A fitted model's guesses for known or invented materials (not simulated directly).

When the point defect V_Zr (q = 0) in zirconium germanide (ZrGe3) [Pm-3m] (in the zirconium-rich limit) is calculated with ML-r2SCAN meta-GGA, the unrelaxed formation energy is 2.57 eV.
We ran ML-r2SCAN meta-GGA on the point defect V_N (q = 0) in α-Ca3N2 (in the nitrogen-rich limit) and found that its unrelaxed formation energy is 3.23 eV.
We ran ML-r2SCAN meta-GGA on a neutral Cu vacancy in CuNb2O6 [P-1] (Cu-rich) and found that its unrelaxed formation energy is 5.2 eV.
We ran ML-r2SCAN meta-GGA on the point defect V_Te (q = 0) in calcium gallium telluride (Ca3Ga4Te9) [Cmm2] (in the tellurium-rich limit) and found that its unrelaxed formation energy is 2.62 eV.
When the point defect V_O (q = 0) in Pb2SiO6 [C2/c] (in the oxygen-rich limit) is calculated with ML-r2SCAN meta-GGA, the unrelaxed formation energy is 2.21 eV.
We ran ML-r2SCAN meta-GGA on the point defect V_Mo (q = 0) in Ba3CrMoO6S3 [P63/m] (in the molybdenum-rich limit) and found that its unrelaxed formation energy is 16.0 eV.
When the point defect V_W (q = 0) in Sb2WO8 [Cm] (in the tungsten-rich limit) is calculated with ML-r2SCAN meta-GGA, the unrelaxed formation energy is 18.9 eV.
We ran ML-r2SCAN meta-GGA on the point defect V_Zr (q = 0) in titanium zirconium telluride (Ti6ZrTe2) [P-62m] (in the zirconium-rich limit) and found that its unrelaxed formation energy is 2.90 eV.
When the point defect V_Ag (q = 0) in In-Ag compound In4Ag [P4/nbm] (in the silver-rich limit) is calculated with ML-r2SCAN meta-GGA, the unrelaxed formation energy is 0.57 eV.
When the point defect V_O (q = 0) in H4Si3O4 [P21] (in the oxygen-rich limit) is calculated with ML-r2SCAN meta-GGA, the unrelaxed formation energy is 6.1 eV.
When a neutral Co vacancy in Co7NiSi16 [Fm-3m] (Co-rich) is calculated with ML-r2SCAN meta-GGA, the unrelaxed formation energy is 2.39 eV.
We ran ML-r²SCAN+rVV10 on the point defect v_Ce (q = 0) in cerium vanadium nitride (Ce5VN5) [C2/m] (in the cerium-rich limit) and found that its unrelaxed formation energy is 3.97 eV.